Tl3IClF [P21/m] | ML-DFT-HSE06 | high-frequency dielectric constant 4.7
ThMg4In6Cu4Pt6 [P3m1] | ML-DFT-r2SCAN | intrinsic resistivity at 300 K 19 micro-ohm cm
Rh5O7 [C2/m], (11-2) surface | ML-RPBE | RPBE-calculated adsorption energy E_ads for CH3 0.4 eV
Dy2Au5F21 [P4/nmm] | ML-DFT-r2SCAN (remark: 4f levels left out) | predicted electronic band gap 2.3 eV
Fe7Co2H2PtN4 [P31m] | ML-DFT-r2SCAN | G 70 GPa
Pt6Ge5 [P21/m], paired Pt-on-Ge and Ge-on-Pt antisites, charge: 0 | ML-DFT-r2SCAN | E_f (close antisite pair) 1.5 eV
CaLu2O4 [Fd-3m] | ML-DFT-r2SCAN | incompressibility 132 GPa
MgBeSn2As4 [I-4], point defect Se_{As}, in the growth that favours it most | ML-r2SCAN+rVV10 with HSE06 band edges (remark: further charges may be stable) | defect formation energy with E_F halfway between the VBM and CBM 1.2 eV
LiCu7In8Se16 [I-4], (102) surface | ML-DFT-r2SCAN | γ_surf 0.4 J m-2
CuZn/CdS (0001) | ML-DFT-r2SCAN | interface energy E_int 0.6 J m-2
LaPb3 (110) deposited on Ga4GeO8 (20-1) | ML-r2SCAN+rVV10 with HSE06 band edges (remark: this method failed a lab check) | n-SBH 0.0 eV
K2CuAs2 [Cmcm] | ML-r2SCAN+rVV10 | m_h* 1.0 mₑ